Task: estimate the ML-DFT-r2SCAN result for Ca3AgIn3 [C2/m].
Answer: bulk resistivity at room temperature 39 μΩ-cm

Q: What does ML-DFT-r2SCAN give for SrTi3GaGeRu [Amm2]?
A: The bulk resistivity at room temperature is 93 μΩ-cm.

Q: What does ML-DFT-r2SCAN give for Ni5Be4Ge2 [P-3m1]?
A: The bulk resistivity at room temperature is 14 μΩ-cm.

Task: estimate the ML-DFT-r2SCAN result for TiV2B6 [Cmmm].
Answer: bulk resistivity at room temperature 11 μΩ-cm